Rough figures, taken from calculations and perturbed at random

{"formula": "SiC", "sg": "P63mc", "case": "N atom at an interstitial site in the 0 charge state, 4H, unpaired electrons: 1", "xc": "approximate r2SCAN", "kinetic barrier to long-range diffusion (within the (0 0 1) plane) [eV]": 2.14}